According to ML-r²SCAN, the gold–palladium anti-site defect pair in AuPd3Sn4 (P21/m, #11) (charge: 0) has a formation energy of a close antisite pair of 0.24 eV.

According to an ML model of the study of adsorption in HSE06+D4 (starting from r2SCAN's structures), the Sc5Bi3 (0001) surface (P63/mcm, #193) has an adsorption energy ΔE_H calculated with HSE06+D4 of -1.18 eV.